orthorhombic calcium scandium sulfide (CaSc2S4) in Pnma; ML-r2SCAN+rVV10; spacing of the two lowest CBs: 0.16 eV
triclinic Ca2Hf2Zn2NiO9 in P-1; ML-r²SCAN; spacing of the two lowest CBs: 0.31 eV
tetragonal lanthanum cesium titanium oxide (La2Cs2Ti3O10) in I4/mmm; ML-r²SCAN; spacing of the two lowest CBs: 0.12 eV
orthorhombic SrSnSi2O6 in Cmcm; ML-r²SCAN; spacing of the two lowest CBs: 0.28 eV
monoclinic Hg4SiS6 in Cc; ML-r²SCAN; spacing of the two lowest CBs: 1.45 eV
half-Heusler ZrRuTe; ML-r²SCAN; spacing of the two lowest CBs: 0.60 eV
rhombohedral magnesium hafnium zirconium oxide (Mg2HfZrO6) in R3; ML-r²SCAN; spacing of the two lowest CBs: 0.09 eV
RbAlCl4 in Pnma; ML-r2SCAN+rVV10; spacing of the two lowest CBs: 0.85 eV
triclinic B16H16FN3O4 in P-1; ML-r2SCAN+rVV10; spacing of the two lowest CBs: 0.05 eV
orthorhombic cesium tantalum sulfide (Cs3TaS4) in Pnma; ML-r2SCAN+rVV10; spacing of the two lowest CBs: 0.00 eV
triclinic La7P3W4O30 in P-1; ML-r²SCAN; spacing of the two lowest CBs: 0.02 eV
rhombohedral potassium uranium oxide (K6UO6) in R-3; ML-r2SCAN+rVV10; spacing of the two lowest CBs: 0.44 eV
tetragonal rubidium neodymium beryllium fluoride (RbNdBeF6) in I41/amd; ML-r²SCAN; spacing of the two lowest CBs: 0.10 eV
tetragonal BiPO4 in I41/amd; ML-r²SCAN; spacing of the two lowest CBs: 0.11 eV
Te3SeO8 in P-1; ML-r2SCAN+rVV10; spacing of the two lowest CBs: 0.15 eV
NaC4SiH3Cl in P-1; ML-r2SCAN+rVV10; spacing of the two lowest CBs: 0.86 eV
triclinic C14H22O8As2S2 in P-1; ML-r2SCAN+rVV10; spacing of the two lowest CBs: 0.08 eV
triclinic Rb2SnO2S in P-1; ML-r²SCAN; spacing of the two lowest CBs: 1.74 eV
monoclinic BOBr in P21/c; ML-r2SCAN+rVV10; spacing of the two lowest CBs: 0.08 eV
monoclinic barium yttrium silver sulfide (Ba2YAg5S6) in C2/m; ML-r2SCAN+rVV10; spacing of the two lowest CBs: 0.46 eV
CuC4N3H5I2 in P21/m; ML-r2SCAN+rVV10; spacing of the two lowest CBs: 0.02 eV
tetragonal La2TeSF2 in P4mm; ML-r²SCAN; spacing of the two lowest CBs: 1.17 eV
tetragonal hafnium zirconium platinum antimonide (Hf2ZrPt4Sb4) in I-42m; ML-r²SCAN; spacing of the two lowest CBs: 0.06 eV
Hg3ZrTe2F6 in R3; ML-r2SCAN+rVV10; spacing of the two lowest CBs: 0.71 eV